Predictions of a model fitted to DFT for possibly hypothetical materials (not calculations):

Q: What does ML-r2SCAN give for tetragonal ScHf₄Pt₅ in No. 123?
A: The ρλ along the most favorable axis is 7.1 ×10⁻¹⁶ Ω m².

Q: What does ML-r2SCAN give for tetragonal VCo₆P₂Ru in No. 123?
A: The ρλ along the most favorable axis is 13.3 ×10⁻¹⁶ Ω m².

Task: estimate the ML-r2SCAN result for La2Ga6Fe7Ge3Pd3 in P3m1.
Answer: ρλ along the most favorable axis 19.5 ×10⁻¹⁶ Ω m²

Q: What does ML-r2SCAN give for monoclinic La₁₆Ni₂AuF₃ in No. 3?
A: The ρλ along the most favorable axis is 35.9 ×10⁻¹⁶ Ω m².

Task: estimate the ML-r2SCAN result for hexagonal Zr₅Sn₃O in No. 193.
Answer: ρλ along the most favorable axis 16.0 ×10⁻¹⁶ Ω m²

Q: What does ML-r2SCAN give for orthorhombic Sc₂Pt₄AlGe in No. 38?
A: The ρλ along the most favorable axis is 13.5 ×10⁻¹⁶ Ω m².

Task: estimate the ML-r2SCAN result for Zr3TiAu4 in P4/mmm.
Answer: ρλ along the most favorable axis 9.4 ×10⁻¹⁶ Ω m²

Q: What does ML-r2SCAN give for In2BiAs in I-42d?
A: The ρλ along the most favorable axis is 415 ×10⁻¹⁶ Ω m².

Task: estimate the ML-r2SCAN result for tetragonal NiRu₂Ir in No. 99.
Answer: ρλ along the most favorable axis 5.11 ×10⁻¹⁶ Ω m²

Task: estimate the ML-r2SCAN result for trigonal NiCuSi₂ in No. 164.
Answer: ρλ along the most favorable axis 8.2 ×10⁻¹⁶ Ω m²

Task: estimate the ML-r2SCAN result for orthorhombic Y₄NiRh in No. 64.
Answer: ρλ along the most favorable axis 18.5 ×10⁻¹⁶ Ω m²

Q: What does ML-r2SCAN give for rhombohedral CeMgIn₂Cu₂ in No. 166?
A: The ρλ along the most favorable axis is 14.6 ×10⁻¹⁶ Ω m².

Task: estimate the ML-r2SCAN result for ScNi9Sn2 in P4/mmm.
Answer: ρλ along the most favorable axis 19.6 ×10⁻¹⁶ Ω m²

Q: What does ML-r2SCAN give for tetragonal CrPd₆Au in No. 123?
A: The ρλ along the most favorable axis is 9.5 ×10⁻¹⁶ Ω m².

Task: estimate the ML-r2SCAN result for orthorhombic ZrW₆Mo₅ in No. 71.
Answer: ρλ along the most favorable axis 9.8 ×10⁻¹⁶ Ω m²

Q: What does ML-r2SCAN give for Sr3MgRh2Te9 in P-3m1?
A: The ρλ along the most favorable axis is 27.7 ×10⁻¹⁶ Ω m².

Q: What does ML-r2SCAN give for monoclinic Y₅Sc₅Re₈Si₁₄Pt₂ in No. 14?
A: The ρλ along the most favorable axis is 27.9 ×10⁻¹⁶ Ω m².

Task: estimate the ML-r2SCAN result for orthorhombic HfNbIn₈Ge₃ in No. 62.
Answer: ρλ along the most favorable axis 20.2 ×10⁻¹⁶ Ω m²

Task: estimate the ML-r2SCAN result for tetragonal CoMg₅Ag₂ in No. 139.
Answer: ρλ along the most favorable axis 15.5 ×10⁻¹⁶ Ω m²

Task: estimate the ML-r2SCAN result for orthorhombic ZrCo₅Zn₄ in No. 63.
Answer: ρλ along the most favorable axis 16.4 ×10⁻¹⁶ Ω m²

Q: What does ML-r2SCAN give for monoclinic Fe₂Co₂Ni₅ in No. 12?
A: The ρλ along the most favorable axis is 7.7 ×10⁻¹⁶ Ω m².

Q: What does ML-r2SCAN give for CaRuIrGa2 in I-4m2?
A: The ρλ along the most favorable axis is 13.3 ×10⁻¹⁶ Ω m².

Q: What does ML-r2SCAN give for tetragonal La₄Ni₃As₄Rh in No. 107?
A: The ρλ along the most favorable axis is 23.0 ×10⁻¹⁶ Ω m².

Task: estimate the ML-r2SCAN result for orthorhombic Pt₂RhAl in No. 69.
Answer: ρλ along the most favorable axis 12.0 ×10⁻¹⁶ Ω m²

Q: What does ML-r2SCAN give for tetragonal MnZn₆Sb in No. 123?
A: The ρλ along the most favorable axis is 13.0 ×10⁻¹⁶ Ω m².

Q: What does ML-r2SCAN give for SrLa11 in P4/mmm?
A: The ρλ along the most favorable axis is 18.9 ×10⁻¹⁶ Ω m².

Task: estimate the ML-r2SCAN result for rhombohedral Zr₁₅NiPt₆Rh₂ in No. 160.
Answer: ρλ along the most favorable axis 22.2 ×10⁻¹⁶ Ω m²

Q: What does ML-r2SCAN give for orthorhombic Y₃In₄P₄ in No. 71?
A: The ρλ along the most favorable axis is 20.8 ×10⁻¹⁶ Ω m².

Q: What does ML-r2SCAN give for tetragonal LaSn₁₂ in No. 139?
A: The ρλ along the most favorable axis is 12.9 ×10⁻¹⁶ Ω m².

Q: What does ML-r2SCAN give for La4IrPt in P21/m?
A: The ρλ along the most favorable axis is 17.0 ×10⁻¹⁶ Ω m².

Q: What does ML-r2SCAN give for orthorhombic Sr₁₁TaCo₆Cu₂Ni₄ in No. 65?
A: The ρλ along the most favorable axis is 33.1 ×10⁻¹⁶ Ω m².

Q: What does ML-r2SCAN give for orthorhombic Zr₃Ru₄Al in No. 47?
A: The ρλ along the most favorable axis is 15.5 ×10⁻¹⁶ Ω m².